Approximate values from a learned model for real and hypothetical materials:

Compound, Method, Remark, Formation energy per atom (ΔEf) [eV/atom]
non-crystalline Te49Se27Ge24, ML-r²SCAN+D3, a learned potential made the glass, 0.0
non-crystalline Se58Ga19Sb12Si11, ML-r²SCAN+D3, a learned potential made the glass, -0.5
non-crystalline S65Sb35, ML-r²SCAN+D3, a learned potential made the glass, -0.2
non-crystalline La0.61Si0.39O1.41N0.19, ML-r²SCAN, a learned potential made the glass, -3.2